{"compound": "monoclinic Ti2ZnN", "space_group": "#12", "method": "ML-r²SCAN, quasi-harmonic to first order", "average linear CTE at 300 K (r2SCAN) [10⁻⁶/K]": 9.0}
{"compound": "amorphous Fe oxynitride with 7% N", "method": "ML-r2SCAN meta-GGA", "remark": "a learned potential made the glass", "ΔE_f [eV/atom]": -1.99}
{"compound": "triclinic Ti12GeW2O32", "space_group": "#1", "method": "ML-r²SCAN+rVV10", "modulus of rigidity [GPa]": 76}
{"compound": "Mg2Au on GaN(000-1)", "method": "ML-r2SCAN meta-GGA", "γ_int [J/m2]": 1.13}
{"compound": "cubic carbon", "space_group": "#227", "system": "substitutional Pt (Pt(C))", "method": "ML-r²SCAN with HSE06 band edges", "remark": "further charges may be stable", "E(0/+1) - E_VBM [eV]": 1.40}
{"compound": "tetragonal BaAuO2", "space_group": "#123", "system": "(111) surface", "method": "ML-RPBE", "energy of hydrogen adsorption with the revised Perdew–Burke–Ernzerhof (RPBE) functional [eV]": -1.00}
{"compound": "tetragonal CaHfBi", "space_group": "#139", "system": "(112) surface", "method": "ML-r²SCAN+rVV10", "WF [eV]": 3.56}
{"compound": "SrSeS2", "space_group": "P-421m", "system": "(100) surface", "method": "ML-r²SCAN+rVV10", "ionization potential (IP) [eV]": 5.71}
{"compound": "cubic Be2Si2As3P", "space_group": "#216", "method": "ML-r2SCAN meta-GGA", "incompressibility [GPa]": 89}
{"compound": "Cs2Rb2LiGa2Sb5", "space_group": "Cmcm", "system": "Li migration by the vacancy mechanism, charge: 2, path: the easiest", "method": "ML-r²SCAN+rVV10 on a learned potential's paths", "migration barrier [eV]": 0.92}
{"compound": "triclinic CsTiMoO4(AsO4)", "space_group": "#2", "method": "ML-r2SCAN meta-GGA", "modulus of rigidity [GPa]": 18.5}
{"compound": "amorphous Al46B44Ta10 oxide", "method": "ML-r²SCAN+rVV10", "remark": "a learned potential made the glass", "tensile modulus [GPa]": 87}
{"compound": "tetragonal AgAuGaAlTe4", "space_group": "#82", "system": "(100) surface, from the bulk band edges", "method": "ML-HSE06 hybrid DFT", "ionization potential (IP) [eV]": 5.32}
{"compound": "BiOCl (001) (matlockite structure) with an Y (0001) overlayer", "method": "ML-r²SCAN+rVV10", "remark": "this method failed a lab check", "interface separation energy [J/m2]": 1.86}
{"compound": "Zr11Co2SnP3", "space_group": "C2", "method": "ML-r2SCAN meta-GGA", "predicted E_gap [eV]": 0.00}
{"compound": "In8Pb2Sn", "space_group": "P-3m1", "method": "ML-r2SCAN meta-GGA", "plasma energy ħω_p [eV]": 6.92}
{"compound": "R-3 CrGeTe3(0001) on F-43m AlSb(110)", "method": "ML-r²SCAN+rVV10 with HSE06 band edges", "valence band discontinuity ΔE_v (positive if higher in the film) [eV]": -0.11}
{"compound": "trigonal BiPtTe", "space_group": "#156", "system": "(01-11) surface", "method": "ML-r2SCAN meta-GGA", "WF [eV]": 4.47}
{"compound": "amorphous Se77Si12Te11", "method": "ML-r²SCAN+D3", "remark": "a learned potential made the glass", "predicted band gap (tail states excluded) [eV]": 1.53}
{"compound": "orthorhombic Ca2MgAsP", "space_group": "#36", "system": "As vacancy defect (Vac(As)), growth conditions giving the lowest defect formation energy", "method": "ML-r²SCAN with HSE06 band edges", "remark": "further charges may be stable", "defect formation energy at mid-gap [eV]": 0.83}
{"compound": "monolayer BiOCl on Sb(01-12)", "method": "ML-r²SCAN+rVV10 with HSE06 band edges", "remark": "this method failed a lab check", "n-SBH [eV]": -0.17}
{"compound": "orthorhombic CsW2O6", "space_group": "#65", "method": "ML-r2SCAN meta-GGA", "modulus of rigidity [GPa]": 58}
{"compound": "monoclinic Na2Mg2O3", "space_group": "#14", "method": "ML-HSE06 hybrid DFT", "predicted E_gap [eV]": 4.17}
{"compound": "tetragonal DyNi2Ge2", "space_group": "#139", "method": "ML-r2SCAN meta-GGA", "electron-phonon resistivity at 300 K [μΩ-cm]": 21.7}
{"compound": "LaIr2 on InP(110)", "method": "ML-r²SCAN with HSE06 band edges", "remark": "this method failed a lab check", "n-SBH [eV]": 0.23}
{"compound": "amorphous Fe58Si19Ta16Zr7", "method": "ML-r2SCAN meta-GGA", "remark": "a learned potential made the glass", "energy of formation [eV/atom]": -0.10}
{"compound": "tetragonal Ag3InAl2Se6", "space_group": "#82", "method": "ML-HSE06+D3", "predicted E_gap [eV]": 1.87}
{"compound": "monoclinic C5H7PO", "space_group": "#14", "method": "ML-r²SCAN+rVV10", "electron band mass [m₀]": 3.8}
{"compound": "monoclinic BePO2N", "space_group": "#9", "method": "ML-r²SCAN+U", "modulus of rigidity [GPa]": 106}
{"compound": "amorphous Al46Nb41Mg13 oxide", "method": "ML-r²SCAN with HSE06's shift", "remark": "a learned potential made the glass; this method failed a lab check", "predicted optical band gap (Tauc) [eV]": 4.43}
{"compound": "Ag3Zn/a-ZrO2 interface", "method": "ML-r2SCAN meta-GGA", "remark": "a learned potential made the glass", "unrelaxed W_ad [J/m2]": 0.68}
{"compound": "P63/mmc Ti(0001) on I4/mmm Bi2O2Te(101)", "method": "ML-r²SCAN+rVV10 with HSE06 band edges", "remark": "this method failed a lab check", "n-SBH [eV]": -0.66}